Machine-learned estimates follow: all values approximate what the named method would give, and none is a calculation or measurement. Some random noise has been added.

The pairing energy (isolated neutral defects minus neutral pair, positive if bound) that estimated HSE06 assigns to the nearest-neighbour pair of an interstitial S atom and As substituting for N in Si2N2O (Cmc21) is 1.8 eV.
The table lists the estimated r2SCAN interface segregation energy (referenced to the dopant inside the semiconductor, negative if the best interface site attracts it) for Eu on SiGe(001) with interstitial Ag at the interface (remark: an idealized interface) as -3.52 eV.
Here the separation energy per unit area (after relaxation, impurity kept on the side that minimizes the energy) for the interface between Al(111) and B-ended AlB2(0001) (aluminium diboride structure) containing 9.7 atoms of Cl per square nanometre (remark: this method has passed no lab check, and failed one on pairs that react) is given by estimated r2SCAN+rVV10 as 0.63 J/m2.
For the pairing energy (isolated neutral defects minus neutral pair, positive if bound) for the first-neighbour pair formed by interstitial vanadium and one vanadium atom in an interstitial position in hafnon, HfSiO4, the estimated HSE06 value is about 1.2 eV.
For NiAl(110) on CrB-type VB(101) with C at an areal density of 8.9 nm^-2 between them (remark: this method has passed no lab check, and failed one on pairs that react), we find the estimated r2SCAN+rVV10 relaxed work of separation to be about 2.6 J/m2.
Estimated r2SCAN | a single P atom replacing Si at the buried interface of V5Si3 (relaxed from COD 1539602)-covered SiGe(110) (remark: an idealized interface) | interface segregation energy | about -1.22 eV
Within the estimated HSE06 approximation, the defect-pair binding energy for a complex of interstitial Pd and Fe at a site normally held by Ge at nearest-neighbour separation in germanium (remark: all defects neutral) takes the value about 1.8 eV.
Estimated HSE06 predicts the complex binding energy (sum of the two neutral formation energies minus that of the neutral pair) for the Sb_O substitutional defect and the Bi_Al substitutional defect on neighbouring sites in α-Al2O3 to be 4.8 eV.
The estimated HSE06 pairwise binding energy for the first-neighbour pair formed by a single Ni atom replacing W and an interstitial Na atom in bulk 2H-WS2 (remark: all defects neutral) is 1.2 eV.
The impurity-modified work of separation that estimated r2SCAN assigns to Ag(111) on CaMoO4(112) (scheelite structure) with 6.0 atoms/nm² of B between them (remark: not checked against measurements) is 0.13 J/m².
The estimated HSE06 number for the neutral-interstitial binding energy of the defect in Ge (Fd-3m) made by adding interstitial B to a vacancy decorated with four B on adjacent substitutional sites is 3.8 eV.
We consider the Sn(100)/rock salt-type ZrN(110) boundary decorated with 9.6 N atoms per square nanometre (remark: not checked against measurements), for which the estimated r2SCAN work of separation (relaxed separated slabs minus the joined interface, per unit area, with the impurity on its preferred side) is 1.3 J/m2.
Turning to an interstitial W atom where amorphous Zr0.9Y0.1O1.95 meets Si(001) (remark: an idealized interface; a learned potential made the glass), the estimated r2SCAN segregation energy (minimum dopant energy over interface sites minus its energy within the semiconductor) amounts to 0.5 eV.
In the estimated r2SCAN description of a film of In(101) on RuO2(110) (rutile structure) with 1.10 ML of B at the interface (remark: not checked against measurements), the work of adhesion (energy per area to part the interface into relaxed surfaces, leaving the impurity where the energy is lower) is about 0.7 J/m2.
The value we adopt for the estimated r2SCAN relaxed interfacial work of separation of an overlayer of In(101) on N-ended TaN(0001) (tungsten carbide structure) with Cl impurities at 4.5e14 cm⁻² at the buried interface (remark: not checked against measurements) is 1.1 J/m2.
